These calculated values have been blurred a little, so none is exact.

Next is Al0.875Ga0.125As/Al0.125Ga0.875As0.9375P0.0625 on GaAs(001), where approximate HSE06 + SOC puts the barrier height for holes going from Al₀.₈₇₅Ga₀.₁₂₅As to Al₀.₁₂₅Ga₀.₈₇₅As₀.₉₃₇₅P₀.₀₆₂₅ at -0.61 eV.
The change in n-type Schottky barrier height that approximate HSE06 (Ansatz, unrelaxed, k points: 2) assigns to P for Si in plane 1 (site 3, with 4 Co and 2 Si as neighbours) at a contact of amorphous Co0.50Si0.50 on Si, sample 1 is about 0.1 eV.
Result for Cmcm FeAl₆(001) on Pm-3m BaSnO₃(110) (remark: this method failed a lab check: a barrier's change between two metals on one substrate), approximate r2SCAN+rVV10 with HSE06 band edges level, hole Schottky barrier: about 3.31 eV.
With approximate HSE06, the E_rel (Ga site, Al₀.₂₅Ga₀.₇₅N interior, main interface site = 0) for the Cd-for-Al or Cd-for-Ga substitution at the heterointerface of Al₀.₂₅Ga₀.₇₅N on (0001)-oriented GaN (2.85×10¹⁴ per cm²) is -0.01 eV.
When the Si₀.₅Ge₀.₅/Si(110) interface (remark: the alloy is an ordered stand-in) is treated with approximate HSE06, the barrier height for electrons going from Si to Si₀.₅Ge₀.₅ is about -0.12 eV.
For F-43m CuBr(110) on F-43m GaN(110), the barrier height for holes going from CuBr to GaN at the approximate r2SCAN+rVV10 with HSE06 band edges level of theory is 1.87 eV.
Applied to P42/mnm MoO2(001) on I4/mmm Ca4Sb2O(001) (remark: this method failed a lab check: a barrier's change between two metals on one substrate), approximate r2SCAN+rVV10 with HSE06 band edges gives the electron Schottky barrier as about 1.18 eV.
